{"formula": "NaCdBO3", "sg": "P21/c", "xc": "ML-r2SCAN", "hole effective mass mh* [m_e]": 3.0}
{"formula": "(001)-oriented RaPd₃P₂ surface", "sg": "#12", "xc": "ML-r2SCAN", "surface energy γ [J/m²]": 0.7}
{"formula": "Ag/AlGaN₂(0001̄) metal-semiconductor junction", "xc": "ML-r2SCAN", "interface energy per unit area [J/m²]": 2.2}
{"formula": "In₀.₃₁₂₅Al₀.₆₈₇₅As₀.₉₃₇₅P₀.₀₆₂₅/MgSSe (75% Se) heterojunction on GaAs(001)", "xc": "ML-HSE06 with spin–orbit coupling", "remark": "this method failed a lab check", "Ev(In₀.₃₁₂₅Al₀.₆₈₇₅As₀.₉₃₇₅P₀.₀₆₂₅) - Ev(MgS₀.₂₅Se₀.₇₅) [eV]": 1.7}
{"formula": "Sc6PdIn5", "sg": "Cmmm", "case": "neutral Pd vacancy, Pd-rich", "xc": "ML-r2SCAN", "ΔEf [eV]": 2.2}
{"formula": "NaCu₅V₂S₈", "sg": "#111", "case": "interstitial copper", "xc": "ML-HSE06", "remark": "further charges may be stable", "transition level ε(+/0) measured from the VBM [eV]": 1.1}
{"formula": "InCaO(PO₄)", "sg": "#2", "xc": "ML-r2SCAN", "compression modulus [GPa]": 98}
{"formula": "amorphous tin aluminum boron germanium oxide (Sn₀.₅₆Al₀.₃₁B₀.₀₈Ge₀.₀₅O₁.₈₀₅)", "xc": "ML-r²SCAN with HSE06's shift", "remark": "a learned potential made the glass; this method failed a lab check", "estimated Tauc gap [eV]": 3.0}
{"formula": "K₂Ca₆Ge₄O₁₅", "sg": "#13", "case": "calcium vacancy", "xc": "ML-HSE06", "remark": "further charges may be stable", "transition level ε(0/−) measured from the VBM [eV]": 1.0}
{"formula": "Zn₂SbAuS₄O₁₀", "sg": "#14", "xc": "ML-r2SCAN", "κL (avg., isotopically pure, 300 K, r2SCAN-BTE) [W/(m·K)]": 1.0}
{"formula": "amorphous titanium lanthanum zirconium oxide (Ti₀.₇₁La₀.₁₅Zr₀.₁₄O₁.₉₂₅)", "xc": "ML-r²SCAN with HSE06's shift", "remark": "a learned potential made the glass; this method failed a lab check", "estimated Tauc gap [eV]": 4.2}
{"formula": "Ti/4H-SiC(0001̄) metal-semiconductor junction", "xc": "ML-r²SCAN with HSE06 band edges", "remark": "this method failed a lab check", "Schottky barrier Φn [eV]": 0.7}